At the ML-r2SCAN+rVV10 level, the C$_{11}$H$_{13}$N$_3$O$_9$Zn (100) surface [P-1] shows an IP of 6.13 eV.
At the ML-DFT (r2SCAN) level, the RbBa$_2$ZnReGeN$_6$ (10-11) surface [P3] shows an IP of 2.92 eV.
At the ML-DFT (r2SCAN) level, the ordered Ga$_{0.5}$Al$_{1.5}$O$_3$ (110) surface [I4$_1$/amd] shows an IP of 7.08 eV.
At the ML-r2SCAN+rVV10 level, the Cs$_2$ZnSiTe$_4$ (001) surface [I-42m] shows an IP of 2.97 eV.
According to ML-DFT (r2SCAN), the Li$_3$ZnH$_5$ (100) surface [I4/mcm] has an IP of 5.11 eV.
According to ML-r2SCAN+rVV10, the Ga$_3$CrO$_6$ (112) surface [I-4m2] has an IP of 5.94 eV.
According to ML-r2SCAN+U, the Zn$_2$Ge$_3$O$_8$ (001) surface [C2/m] has an IP of 7.26 eV.
At the ML-r2SCAN+rVV10 level, the K$_6$CdTe$_4$ (10-12) surface [P6$_3$mc] shows an IP of 3.21 eV.
According to ML-DFT (r2SCAN), the As$_2$S$_3$ (014) surface [Pnma] has an IP of 5.73 eV.
At the ML-r2SCAN+rVV10 level, the P$_2$GaAsTe$_6$ (0001) surface [R-3] shows an IP of 5.15 eV.
According to ML-r2SCAN+U, the Ba$_4$SnN$_4$ (-113) surface [P-1] has an IP of 2.10 eV.
At the ML-DFT (r2SCAN) level, the (010) surface of CaBi6V4O20 [P-1] shows an IP of 6.83 eV.
According to ML-DFT (r2SCAN), the (001) facet of K$_2$Hf$_3$O$_6$(O$_2$) [P-1] has an IP of 3.38 eV.
According to ML-DFT (r2SCAN), the (11-20) surface of RbNbO2 [R3m] has an IP of 1.77 eV.
According to ML-r2SCAN+U, the (102) tetragonal BaSnF4 surface has an IP of 5.81 eV.
At the ML-r2SCAN+rVV10 level, the LaCuPBr (0001) surface [R-3m] shows an IP of 5.17 eV.
At the ML-DFT (r2SCAN) level, the Ga$_{24}$Ge$_5$SiO$_{48}$ (001) surface [P2/m] shows an IP of 7.77 eV.
According to ML-r2SCAN+rVV10, the Rb$_3$PSe$_4$ (010) surface [Pnma] has an IP of 3.84 eV.
At the ML-r2SCAN+U+rVV10 level, the RbTlCu$_2$O$_2$ (111) surface [P-4m2] shows an IP of 3.81 eV.
At the ML-DFT (r2SCAN) level, the (201) surface of PbMg39O40 [C2/m] shows an IP of 3.96 eV.
At the ML-DFT (r2SCAN) level, the CdPt$_2$O$_5$ (010) surface [Cmcm] shows an IP of 5.48 eV.
According to ML-r2SCAN+U, the (110) surface of BaV4O11 [Cmc21] has an IP of 7.90 eV.
At the ML-r2SCAN+rVV10 level, the CdSe (0001) surface [P-3m1] shows an IP of 6.21 eV.
At the ML-DFT (r2SCAN) level, the BaBi$_3$O$_4$SCl (001) surface [P4/nmm] shows an IP of 5.31 eV.
At the ML-DFT (r2SCAN) level, the Ca$_2$(BO$_3$)F (210) surface [Pnma] shows an IP of 5.45 eV.
According to ML-DFT (r2SCAN), the NdMnO$_4$ (100) surface [I4$_1$/amd] (remark: 4f levels left out) has an IP of 6.10 eV.
At the ML-DFT (r2SCAN) level, the Cs$_2$KYH$_6$ (111) surface [Fm-3m] shows an IP of 3.83 eV.
According to ML-DFT (r2SCAN), the (11-1) surface of BaSr2Zn3O6 [C2] has an IP of 4.04 eV.
According to ML-r2SCAN+rVV10, the Y$_2$MgNiO$_6$ (2-1-13) surface [R-3] has an IP of 6.36 eV.
At the ML-r2SCAN+rVV10 level, the (01-15) surface of Cd2GeO4 [R-3] shows an IP of 6.60 eV.
At the ML-DFT (r2SCAN) level, the C$_8$H$_{19}$NO$_8$ (02-3) surface [P-1] shows an IP of 5.91 eV.
At the ML-r2SCAN+rVV10 level, the Mg$_{14}$GaTe$_8$I$_{15}$ (01-1) surface [P-1] shows an IP of 5.68 eV.